Machine-learning estimates for real and hypothetical materials:

We ran ML-HSE06 + SOC on Zn0.8125Mg0.1875S0.125Se0.875/GaAs, strained to GaAs (001) (remark: this method failed a lab check) and found that its VBM of Zn0.8125Mg0.1875S0.125Se0.875 relative to GaAs is -1.13 eV. We ran ML-r2SCAN+rVV10 on Ba2Sr3ScSn3As8 [P4/mmm] and found that its estimated band gap is 0.00 eV. We ran ML-r2SCAN with hybrid band edges on amorphous In0.7La0.3O1.5 on monolayer MoS2 (remark: a learned potential made the glass; this method failed a lab check) and found that its CBM of In0.7La0.3O1.5 relative to MoS2 is 0.69 eV. When magnesium cadmium mercury selenide (MgCd2Hg3Se6) [C2, No. 5] (at 300 K) is calculated with ML-r2SCAN+rVV10, the κL (isotopically pure) is 0.46 W/m-K. When CaZnV2O7 [P21/c] (at 300 K) is calculated with ML-r2SCAN, the κL (isotopically pure) is 1.92 W/m-K. When the interface between Nb2AlC and InAlAs2(001) is calculated with ML-r2SCAN with HSE06 band edges (remark: this method failed a lab check), the n-type Schottky barrier height is 0.39 eV. When strontium nickel vanadium oxide (SrNi2V2O8) [R-3, No. 148] is calculated with ML-r2SCAN+U, the bulk modulus B is 89 GPa. When glassy Ge47Te11Se42 (at.%) is calculated with ML-r2SCAN+rVV10 (remark: a learned potential made the glass), the formation energy relative to the pure elements is -0.09 eV atom⁻¹. We ran ML-HSE06 on Be3S2Te [Cmc21, No. 36] and found that its estimated band gap is 3.78 eV. When the (110) surface of MgPa4O10 [I4/m] is calculated with ML-r2SCAN, the surface formation energy is 1.06 J m-2. We ran ML-r2SCAN on glassy Ge0.42Sc0.32Al0.26O1.2N0.34 (remark: a learned potential made the glass) and found that its energy of formation (E_form) is -2.42 eV atom⁻¹. When Ta4ZnC3 [P63/mmc] is calculated with ML-r2SCAN, the modulus of rigidity (G) is 150 GPa.